# Properties predicted by machine learning for possibly hypothetical materials (not calculations)

Zn2Al2PN5 (Cc) was studied in ML-r2SCAN+rVV10, where its conduction-band effective mass equals 0.37 mₑ.
Within ML-r2SCAN+rVV10, amorphous Hf58Zr18Y17Ti7 oxide (remark: a learned potential made the glass) is found to have a ΔE_form of -3.73 eV per atom.
V_Ta^{0} in TaMnSi2 (Immm) (tantalum-rich environment) was studied in ML-r2SCAN, where its E_form equals 2.93 eV.
Within ML-r2SCAN+rVV10 with HSE06 band edges, rhombohedral LaSb5O12(10-14) on top of trigonal BaMg2P2(0001) is found to have a band offset VBM(LaSb5O12) − VBM(BaMg2P2) of -2.81 eV.